{"compound": "interface of Ba0.5Sr0.5Sn0.5Ge0.5O3 with Ba0.5Pb0.5ZrO3, pseudomorphic on KNbO3(001)", "method": "an ML model of a dielectric-dependent hybrid + spin-orbit coupling", "remark": "this method failed a lab check", "valence band offset of Ba0.5Sr0.5Sn0.5Ge0.5O3 with respect to Ba0.5Pb0.5ZrO3 [eV]": -0.94}
{"compound": "interface of β-Sc2O3 with β-(Al0.75Ga0.25)2O3, pseudomorphic on β-Ga2O3(001)", "method": "an ML model of a dielectric-dependent hybrid + spin-orbit coupling", "remark": "this method failed a lab check", "valence band offset of β-Sc2O3 with respect to β-Al1.5Ga0.5O3 [eV]": 0.32}